Learned estimates of DFT results for possibly hypothetical materials (not first-principles results):

compound & space group & functional & static dielectric constant κ \\
\hline
ZnHgS2 & Pmc2_1 & ML-r2SCAN meta-GGA & 13.5 \\